{"compound": "amorphous Si69Al21B10 oxynitride with 34% N", "method": "ML-r2SCAN+rVV10", "remark": "a learned potential made the glass", "energy of formation [eV/atom]": -2.2}
{"compound": "O10Os3Pt2Sr", "space_group": "P4_2/mmc, No. 131", "method": "ML-DFT-r2SCAN", "E_form [eV/atom]": -1.1}
{"compound": "Ag2In2MgSr", "space_group": "P-3m1, No. 164", "method": "ML-DFT-r2SCAN", "plasma frequency ω_p [eV]": 5.4}
{"compound": "Al0.1875Ga0.8125As0.4375P0.5625–AlP0.5As0.5 heterointerface grown on In0.3125Al0.6875As(110)", "method": "ML-HSE06 + SOC", "remark": "this method failed a lab check", "valence band lineup (first layer measured from the second layer) [eV]": 0.4}